Estimates, from a fitted model

Table. ML-estimated elastic modulus [gigapascals].
YAg0.71Ge3.29 99
Ta0.05Ti0.95C0.94 (Fm-3m, No. 225) 462
TiSe0.728S0.182 157
Dy0.97Lu0.03AlPd 93
Ti0.44Ta0.48V0.08C0.92B0.08 472
Nb0.54V0.46C 487
Mo3C2 412
KAgAl2 53
Zr2Ni0.9Fe0.1 73
Li4ZrNb4N 108
Ta2GaN (P63/mmc, No. 194) 274
Mg2W3O8 220
Co3.36In0.64N0.95 182
TiC0.04N0.96 472
Tb3Xe2 35.5
Pr1.7Nd0.3Zr2O7 215
CaZr2O5 204
CuEuSeO 84
Al5Pd3 (I4/mcm) 161
Ta0.2V0.8C 472
Ti2.34Ni2Sn0.66 173
TiGa0.784Si0.196 202
Ag2S0.93Se0.07 27.3
Rb2HoPWO8 77